Estimated by a model fitted to DFT

* YPt2(110) (Fd-3m)/V3S(100) (I-42m) stack: ML-estimated r2SCAN+rVV10 work of separation 3.29 J/m²